# Properties predicted by machine learning for real and hypothetical materials (not calculations)

Compound  Symmetry  Theory  Refractive index (RI)
Mg2MnZrO6  P21/c  ML-DFT-HSE06  2.21
K<sub>9</sub>NaMg<sub>5</sub>Sn<sub>5</sub>  P-3m1  ML-DFT-r2SCAN  3.27
As<sub>2</sub>O<sub>3</sub>  R-3c  ML-r2SCANh, of the electrons alone, at long wavelengths  1.88
LuPb<sub>3</sub>Hf<sub>3</sub>F<sub>21</sub>  Cmc2<sub>1</sub>  ML-PBE0, of the electrons alone, at long wavelengths  1.604
Ba<sub>4</sub>Mg<sub>2</sub>B<sub>2</sub>C<sub>3</sub>N<sub>10</sub>  P1  ML-r2SCAN, of the electrons alone, at long wavelengths  1.98
CsLuCdSe<sub>3</sub>  C222<sub>1</sub>  ML-r2SCAN and r2SCAN+rVV10  2.28
RbNTeO<sub>3</sub>F<sub>4</sub>  P-1  ML-DFT-r2SCAN  1.540
Ti15VO32  P-62m  ML-r2SCAN+U and HSE06  2.32
InFeNbF<sub>6</sub>  P312  ML-DFT-HSE06  1.618
SrNb6O16  Amm2  ML-r2SCANh, of the electrons alone, at long wavelengths  2.32
NpO3  Pm-3m  ML-DFT-HSE06  2.18
BaSrCaH<sub>2</sub>S<sub>2</sub>  R-3m  ML-DFT-HSE06  2.07
LaAgTeS  R-3m  ML-DFT-HSE06  2.72
IrPS  P2<sub>1</sub>3  ML-DFT-r2SCAN  3.54
CsBS<sub>2</sub>  R-3c  ML-DFT-r2SCAN  1.80
K2Gd5TiS4O22  P-1  ML-r2SCAN and HSE06  1.72
AgPSe2  Cc  ML-DFT-r2SCAN  3.05
YGeSbO<sub>6</sub>  P4<sub>2</sub>nm  ML-DFT-HSE06  1.95
MoO<sub>3</sub>  Pbcn  ML-DFT-HSE06  2.20
SrCo(AsO<sub>4</sub>)<sub>2</sub>  P-1  ML-DFT-HSE06  2.00
NaCrO<sub>2</sub>  R-3m  ML-DFT-HSE06  1.95
Sr2P2S6  P21/c  ML-DFT-HSE06  2.10
Fe<sub>5</sub>W<sub>5</sub>SeO<sub>26</sub>  I-43m  ML-r2SCAN+U, of the electrons alone, at long wavelengths  2.23
trippkeite CuAs<sub>2</sub>O<sub>4</sub>  -  ML-DFT-HSE06  1.89